Estimates, from a fitted model

Short answer: ML-estimated high-frequency dielectric constant of ZrBr4 is 3.86.